HfB2 on top of GaAs(110) by ML-r2SCAN -> interface energy 1.8 J/m²
TiZn3 on top of Ga2AsP(001) by ML-r2SCAN -> interface energy 0.5 J/m²
Tm on top of AlAs(001) by ML-r2SCAN -> interface energy -2.1 J/m²
ZrGa2 on top of InGaP2(110) by ML-r2SCAN -> interface energy 0.7 J/m²
V3Rh on top of CdTe(001) by ML-r2SCAN -> interface energy 1.3 J/m²
TiIr on GaN(000-1) by ML-r2SCAN -> interface energy 0.3 J/m²
Rh on AlAs(001) by ML-r2SCAN -> interface energy -0.2 J/m²
Pd5B2 on top of InAs(110) by ML-r2SCAN -> interface energy 0.5 J/m²
PdGa on top of AlAs(001) by ML-r2SCAN -> interface energy 1.0 J/m²
ErAs on top of 6H-SiC(000-1) by ML-r2SCAN -> interface energy 2.4 J/m²
Ti3Ga on top of Si(100), with segregated Au by ML-r2SCAN -> interface energy 0.2 J/m²
ScP on top of GaAs(110) by ML-r2SCAN -> interface energy 0.6 J/m²